Output of a DFT surrogate for real and hypothetical materials (not calculations)

ML-r2SCAN+rVV10 predicts that Rb2BaMgSb2 (space group Pmc2_1, orthorhombic) has a mean electron mass of 0.228 m_e.